Machine-learning estimates, not calculations

According to estimated r2SCAN+rVV10, I4/mcm Ta2B(101) on Pnma Ir3Si4(100) has an interfacial work of separation of 5.07 J/m^2.
At the estimated r2SCAN+rVV10 level, P6/mmm YSi2(10-10) on Pm-3m Pd3Sn(100) shows an interfacial work of separation of 4.69 J/m^2.
According to estimated r2SCAN+rVV10, Ga(010) on Li2CO3(001) (zabuyelite structure) (remark: this method failed a lab check: a work of adhesion's change between two substrates) has an interfacial work of separation of 0.28 J/m^2.
At the estimated r2SCAN+rVV10 level, a film of Y2C3 (100) on ThP (100) shows an interfacial work of separation of 1.43 J/m^2.
According to estimated r2SCAN+rVV10, a film of YGe3 (001) on SrAu2O4 (100) (remark: this method failed a lab check: work of separation) has an interfacial work of separation of 3.33 J/m^2.
At the estimated r2SCAN+rVV10 level, a Ta (110) coating on LiCl (110) (rock salt type) (remark: this method failed a lab check: a work of adhesion's change between two substrates) shows an interfacial work of separation of 0.72 J/m^2.
According to estimated r2SCAN+rVV10, a film of Ir2P (111) on Mo3Ga (110) has an interfacial work of separation of 4.53 J/m^2.
At the estimated r2SCAN+rVV10 level, R-3m PdCoO2(01-12) on Fd-3m LuIr2(111) shows an interfacial work of separation of 3.19 J/m^2.
At the estimated r2SCAN+rVV10 level, Pmmn RuB2(001) on Imm2 Cu2SnTe3(101) shows an interfacial work of separation of 2.33 J/m^2.
According to estimated r2SCAN+rVV10, a film of VNi3 (101) on Li2O (111) (remark: this method failed a lab check: work of separation) has an interfacial work of separation of 1.55 J/m^2.
According to estimated r2SCAN+rVV10, a film of TiO (20-1) on CuAlS2 (110) (remark: this method failed a lab check: work of separation) has an interfacial work of separation of 1.28 J/m^2.
According to estimated r2SCAN+rVV10, a film of AuSn (10-10) on Pd4S (110) has an interfacial work of separation of 2.64 J/m^2.
At the estimated r2SCAN+rVV10 level, a film of Pt (111) on LaCrO3 (110) (remark: this method failed a lab check: work of separation) shows an interfacial work of separation of 1.41 J/m^2.
At the estimated r2SCAN+rVV10 level, a film of Ni3Ge (110) on 4H SiC (11-20) (remark: this method failed a lab check: work of separation) shows an interfacial work of separation of 3.69 J/m^2.
According to estimated r2SCAN+rVV10, a film of Ta2C (0001) on Mg3Sb2 (0001) (remark: this method failed a lab check: work of separation) has an interfacial work of separation of 2.22 J/m^2.
According to estimated r2SCAN+rVV10, a film of Fe4N (111) on Tm (0001) has an interfacial work of separation of 3.73 J/m^2.
According to estimated r2SCAN+rVV10, a film of Zr3Al3C5 (0001) on In (101) has an interfacial work of separation of 1.82 J/m^2.
According to estimated r2SCAN+rVV10, a film of Ag3Sn (100) on Mg (10-10) has an interfacial work of separation of 1.76 J/m^2.
At the estimated r2SCAN+rVV10 level, P4/nmm SnO(001) on P213 RuGe(100) shows an interfacial work of separation of 1.31 J/m^2.
According to estimated r2SCAN+rVV10, a film of Cd (0001) on ZrC (100) has an interfacial work of separation of 1.43 J/m^2.
At the estimated r2SCAN+rVV10 level, a film of Ag (100) on LiCl (100) (remark: this method failed a lab check: work of separation) shows an interfacial work of separation of 0.4 J/m^2.
According to estimated r2SCAN+rVV10, a film of MnAs (10-10) on PrOI (001) (remark: this method failed a lab check: work of separation) has an interfacial work of separation of 0.21 J/m^2.
According to estimated r2SCAN+rVV10, a film of AuZn (110) on WTe2 (001) has an interfacial work of separation of 0.57 J/m^2.
According to estimated r2SCAN+rVV10, F-43m YNiSb(110) on F-43m SiGe(110) has an interfacial work of separation of 2.1 J/m^2.
At the estimated r2SCAN+rVV10 level, a film of MoSi2 (001) on HgPo (110) shows an interfacial work of separation of 1.54 J/m^2.
At the estimated r2SCAN+rVV10 level, Pb(111) on Pd2Si(0001) (Fe2P structure) (remark: this method has passed no lab check, and failed one on pairs that react) shows an interfacial work of separation of 1.75 J/m^2.
According to estimated r2SCAN+rVV10, a film of Ti3O (0001) on Pb (100) has an interfacial work of separation of 2.3 J/m^2.
According to estimated r2SCAN+rVV10, a film of GdGaO3 (110) on LiO (0001) has an interfacial work of separation of 1.6 J/m^2.
At the estimated r2SCAN+rVV10 level, a film of AuZn (110) on InAs (110) (remark: this method failed a lab check: work of separation) shows an interfacial work of separation of 1.11 J/m^2.
At the estimated r2SCAN+rVV10 level, a film of HfSiO4 (110) on PbCl2 (100) shows an interfacial work of separation of 0.59 J/m^2.
According to estimated r2SCAN+rVV10, a film of Zr (10-11) on CeO2 (111) (remark: this method failed a lab check: work of separation) has an interfacial work of separation of 3.24 J/m^2.
At the estimated r2SCAN+rVV10 level, NiAl(110) on YSi(111) (CrB structure) (remark: this method has passed no lab check, and failed one on pairs that react) shows an interfacial work of separation of 2.25 J/m^2.